ML estimates for real and hypothetical materials

titanium monoantimonide (Pnma), titanium–antimony anti-site defect pair, charge: 0; ML-r2SCAN; E$_f$ (close antisite pair) 3.89 eV
MgZr$_2$SnGe$_2$ (P2$_1$/m), tin–germanium anti-site defect pair, charge: 0; ML-r2SCAN; E$_f$ (close antisite pair) 0.19 eV
Y$_{10}$IrAl$_3$ (P6$_3$/mmc), aluminum–yttrium anti-site defect pair, charge: 0; ML-r2SCAN; E$_f$ (close antisite pair) 1.25 eV
YbGdSe6 (Pm-3m), Se and Yb on each other's sites, charge: 0; ML-r2SCAN; E$_f$ (close antisite pair) 2.26 eV
hafnium monoboride (Cmcm), boron–hafnium anti-site defect pair, charge: 0; ML-r2SCAN; E$_f$ (close antisite pair) 9.15 eV
SrCs$_2$F$_8$ (I422), cesium–strontium anti-site defect pair, charge: 0; ML-r2SCAN; E$_f$ (close antisite pair) 1.40 eV
Ca$_3$La$_{12}$In$_{11}$Pt$_4$ (C222$_1$), indium–lanthanum anti-site defect pair, charge: 0; ML-r2SCAN; E$_f$ (close antisite pair) 1.35 eV
CaThTa$_2$O$_8$ (C2), tantalum–calcium anti-site defect pair, charge: 0; ML-r2SCAN; E$_f$ (close antisite pair) 2.34 eV
MgSrTe2 (Pmc21), Sr and Mg on each other's sites, charge: 0; ML-r²SCAN+rVV10; E$_f$ (close antisite pair) 1.41 eV
Ac2Y2W3O15 (Imm2), Ac and W on each other's sites, charge: 0; ML-r2SCAN; E$_f$ (close antisite pair) 4.25 eV
YLa3O6 (Ia-3), La and Y on each other's sites, charge: 0; ML-r2SCAN; E$_f$ (close antisite pair) -0.16 eV
PNiAs (Pnma), nickel–phosphorus anti-site defect pair, charge: 0; ML-r2SCAN; E$_f$ (close antisite pair) 2.36 eV
Ba$_3$Au$_3$Zn (C2/m), barium–gold anti-site defect pair, charge: 0; ML-r2SCAN; E$_f$ (close antisite pair) 2.40 eV
Na4OIBr (No. 107), single Na ↔ Br site swap, charge: 0; ML-r2SCAN; E$_f$ (close antisite pair) 2.81 eV
Sr$_4$Al$_6$O$_{13}$ (Iba2), strontium–aluminum anti-site defect pair, charge: 0; ML-r2SCAN; E$_f$ (close antisite pair) 3.33 eV
NaLaFeMoO$_6$ (P2$_1$), lanthanum–sodium anti-site defect pair, charge: 0; ML-r²SCAN+U; E$_f$ (close antisite pair) 0.57 eV